Machine-learning estimates, not calculations

| Crystal | Method | Remark | Result |
|---|---|---|---|
| tetragonal V5Si3 (101) on orthorhombic Cu3Sn (100) | ML-r2SCAN+rVV10 | - | interface separation energy 3.04 J/m2 |
| tetragonal YPO4 (110) on hexagonal K3As (0001) | ML-r2SCAN+rVV10 | - | interface separation energy 0.56 J/m2 |
| Pd(111) on VSi2(0001) (C40 structure) | ML-r2SCAN+rVV10 | this method has passed no lab check, and failed one on pairs that react | work of interfacial separation per unit area 4.43 J/m2 |
| body-centered tetragonal In (001) on tetragonal Hf2Ge (211) | ML-r2SCAN+rVV10 | - | interface separation energy 2.17 J/m2 |
| hexagonal YCu5 (11-21) on rhombohedral RbTbSe2 (0001) | ML-r2SCAN+rVV10 | this method failed a lab check: work of separation | interface separation energy 0.48 J/m2 |
| hexagonal TaB2 (0001) on perovskite NdScO3 (100) | ML-r2SCAN+rVV10 | this method failed a lab check: work of separation | interface separation energy 2.26 J/m2 |
| A15 Nb3Te (110) on hexagonal Pt2B (0001) | ML-r2SCAN+rVV10 | - | interface separation energy 4.69 J/m2 |
| zinc-blende ZnTe (110) on tetragonal PrOI (001) | ML-r2SCAN+rVV10 | - | interface separation energy 0.19 J/m2 |
| antifluorite-type Na2O (110) covered by CuZn (110) | ML-r2SCAN+rVV10 | this method failed a lab check: a work of adhesion's change between two substrates | work of interfacial separation per unit area 1.38 J/m2 |
| tetragonal ScVO4 (101) on cubic ZnS (110) | ML-r2SCAN+rVV10 | - | interface separation energy 0.63 J/m2 |
| cubic Pd3Sn (100) on MAX-phase V2GaC (0001) | ML-r2SCAN+rVV10 | - | interface separation energy 4.73 J/m2 |
| tetragonal Cu2ZnGeSe4 (001) on tetragonal HfO2 (001) | ML-r2SCAN+rVV10 | - | interface separation energy 0.44 J/m2 |